Machine-learning estimates, not calculations

surrogate HSE06 predicts that the Au_C-Mn_i complex in diamond (remark: shallow levels aren't counted) has a ε(+1/0) referenced to the valence band edge of 1.93 eV.
ML-estimated HSE06 predicts that a complex of Nb occupying one Ga site and the Cu_Ga substitutional defect at nearest-neighbour separation in zinc-blende GaAs has a binding energy of the pair in charge state 0 of 1 eV.